Machine-learning estimates, not calculations

Ca₄As₂O(001) covered by CoSi(111)
functional: surrogate r2SCAN+rVV10
remark: this method failed a lab check: work of separation
work of separation: 1.69 J/m²

MgGeP₂(100) covered by CoCr₂O₄(111)
functional: surrogate r2SCAN+rVV10
work of separation: 1.7 J/m²